| Crystal | Space group | Method | Result |
|---|---|---|---|
| Li2AlO(BO3) | P21/c | ML-DFT (r2SCAN) | hole effective mass m$_p$* 10.4 m₀ |
| CsKHg$_2$Sb$_2$ | Fdd2 | ML-DFT (r2SCAN) | hole effective mass m$_p$* 0.44 m₀ |
| K2TlInBr6 | Pbam | ML-r2SCAN+rVV10 | hole effective mass m$_p$* 1.57 m₀ |
| Ca$_2$MgTiO$_5$ | Ima2 | ML-r2SCAN, without spin-orbit coupling, averaged at 300 K, over all directions | direction-averaged hole mass 1.35 m₀ |
| C$_4$H$_{12}$F$_6$N$_{10}$Ge | P-1 | ML-r2SCAN+rVV10 | hole effective mass m$_p$* 7.9 m₀ |
| C2H16N2Na4O16P4Zn | P-1 | ML-r2SCAN+rVV10 | hole effective mass m$_p$* 21.6 m₀ |
| Ba$_3$Al$_2$As$_4$ | C2/c | ML-r2SCAN+rVV10 | hole effective mass m$_p$* 0.54 m₀ |
| CaFeAmO$_6$ | P-31c | ML-r2SCAN+U | hole effective mass m$_p$* 6.1 m₀ |